{"compound": "Rb2TlIrCl6", "space_group": "Fm-3m", "method": "ML-r²SCAN", "electron band mass [m0]": 0.61}
{"compound": "Ta2AlC on AlGaAs2(110)", "method": "ML-r²SCAN", "interfacial energy per unit area (γ_int) [J/m2]": 0.86}
{"compound": "AlxGa1−xSb (x = 0.875)/In0.5Al0.1875Ga0.3125As0.5Sb0.5 (substrate: InAs0.75P0.25(001))", "method": "ML-HSE06 with spin–orbit coupling", "remark": "this method failed a lab check", "conduction band offset of In0.5Al0.1875Ga0.3125As0.5Sb0.5 with respect to Al0.875Ga0.125Sb [eV]": -0.70}
{"compound": "ordered Cd0.8Zn0.2S", "space_group": "No. 82", "system": "(2 1 0) slab, from the bulk band edges", "method": "ML-r²SCAN", "ionisation energy [eV]": 6.28}
{"compound": "Ac2Tc2O7", "space_group": "No. 143", "method": "ML-r²SCAN", "remark": "without LO-TO splitting", "top zone-centre optical mode [1/cm]": 732}
{"compound": "amorphous Ge21Ga13Se35Te31", "method": "an ML model of a learned potential", "mass density [g/cc]": 4.85}
{"compound": "TaN (11-20) (P-62m) deposited on cubic CoCr2O4 (100)", "method": "ML-r2SCAN+rVV10 with HSE06 band edges", "remark": "this method failed a lab check", "barrier height Φ_Bn [eV]": 2.01}
{"compound": "NaSbO3/CaZr0.75Sn0.25O3 on SrTiO3(001)", "method": "an ML model of a dielectric-dependent hybrid with spin–orbit coupling", "remark": "this method failed a lab check", "valence band offset of NaSbO3 with respect to CaZr0.75Sn0.25O3 [eV]": -0.41}
{"compound": "HfZr4Cu", "space_group": "P4/mmm", "method": "ML-r²SCAN", "predicted electronic band gap [eV]": 0.00}
{"compound": "RaRb7Pd2O", "space_group": "Pm", "system": "(20-1) surface", "method": "ML-r²SCAN", "surface energy γ [J/m2]": 0.11}
{"compound": "TaZrPt", "space_group": "No. 46", "method": "ML-r²SCAN", "formation energy from the elements [eV/atom]": -0.68}
{"compound": "TaW5O18(NO2)", "space_group": "No. 8", "system": "(1 1 0) slab", "method": "ML-r²SCAN", "surface energy γ [J/m2]": 0.66}
{"compound": "rhombohedral RbLuO2 (0001)/hexagonal Ba4Ta2O9 (0001)", "method": "ML-r2SCAN+rVV10 with HSE06 band edges", "valence band offset of RbLuO2 with respect to Ba4Ta2O9 [eV]": 0.73}
{"compound": "CeZn3Cu6Sn5Rh4", "space_group": "No. 62", "method": "ML-r²SCAN", "formation energy from the elements [eV/atom]": -0.34}
{"compound": "Tl4BaTe7", "space_group": "No. 31", "method": "ML-HSE", "predicted electronic band gap [eV]": 0.73}
{"compound": "Ge3Ir2Se3", "space_group": "No. 148", "system": "V_Se, in the growth regime where the defect forms most readily", "method": "ML-r2SCAN with HSE06 band edges", "remark": "further charges may be stable", "ΔH_f (E_F = E_VBM + E_g/2) [eV]": 2.64}
{"compound": "YNi2Re2B", "space_group": "No. 35", "method": "ML-r²SCAN", "ω_p [eV]": 2.44}
{"compound": "monolayer Sb2Te3 on ZrSiSe", "method": "ML-r2SCAN+rVV10", "rigid work of separation [J/m2]": 0.31}
{"compound": "Fd-3m ZrMo2(110) on Cmc21 Rb2S3(110)", "method": "ML-r2SCAN+rVV10", "remark": "this method failed a lab check", "work of separation (WoS) [J/m2]": 2.91}
{"compound": "C6H15BrN2O4", "space_group": "No. 2", "system": "(0 0 1) slab", "method": "ML-r2SCAN+rVV10", "surface energy γ [J/m2]": 0.16}
{"compound": "Fe2CoSn", "space_group": "Cmcm", "method": "ML-PBEsol with spin–orbit coupling", "room-temperature resistivity [μΩ cm]": 20.1}
{"compound": "BaLaSbTe", "space_group": "R3m", "system": "Te on Sb's site, in the growth that favours it most", "method": "ML-r2SCAN+rVV10 with HSE06 band edges", "remark": "further charges may be stable", "ΔH_f (E_F = E_VBM + E_g/2) [eV]": -0.49}
{"compound": "BaTi8Sn7O24", "space_group": "No. 146", "system": "(01-15) slab, from the bulk band edges", "method": "ML-r²SCAN", "ionisation energy [eV]": 5.41}
{"compound": "C12H8CdAg2O5", "space_group": "No. 2", "method": "ML-HSE", "predicted electronic band gap [eV]": 3.70}
{"compound": "RbGaO2", "space_group": "Cm", "method": "ML-r2SCAN+U and HSE06", "clamped-ion dielectric permittivity ε(∞)": 2.83}
{"compound": "GaAs/Si0.59375Ge0.40625 on Si0.59Ge0.41(001)", "method": "ML-HSE06 with spin–orbit coupling", "remark": "this method failed a lab check", "conduction band offset of Si0.59375Ge0.40625 with respect to GaAs [eV]": -0.24}
{"compound": "YIn on Ga2AsP(001)", "method": "ML-r²SCAN", "interfacial energy per unit area (γ_int) [J/m2]": -1.01}
{"compound": "ScMnGa2Cu12", "space_group": "No. 8", "method": "ML-r²SCAN", "bulk modulus B_0 [GPa]": 137}
{"compound": "β-(AlxGa1−x)2O3 (x = 0.375)/β-(InxGa1−x)2O3 (x = 0.25) (substrate: β-Al0.75Ga1.25O3(001))", "method": "an ML model of a dielectric-dependent hybrid with spin–orbit coupling", "remark": "this method failed a lab check", "valence band offset of β-Al0.75Ga1.25O3 with respect to β-In0.5Ga1.5O3 [eV]": -0.27}
{"compound": "YLaCu4", "space_group": "Immm", "method": "ML-r²SCAN", "predicted electronic band gap [eV]": 0.00}
{"compound": "ReTe2PS5", "space_group": "No. 64", "method": "ML-HSE", "predicted electronic band gap [eV]": 0.96}
{"compound": "Sr2CdSe3", "space_group": "No. 9", "system": "(2 2 -1) slab", "method": "ML-r2SCAN+rVV10", "surface energy γ [J/m2]": 0.58}